Rough figures, taken from calculations and perturbed at random

C on O's site next to Y on Zr's site in monoclinic ZrO2 in P21/c was studied in approximate HSE06, where its (3+/2+) defect level above the top of the valence band equals 3.11 eV.
Within approximate HSE06, a germanium–titanium defect pair (GeAl–TiAl) in alpha-alumina in R-3c is found to have a (2+/+) defect level above the top of the valence band of 3.27 eV.
Within approximate HSE06, S on C's site next to S on C's site in 4H-SiC in P63mc is found to have a (+/0) defect level above the top of the valence band of 1.94 eV.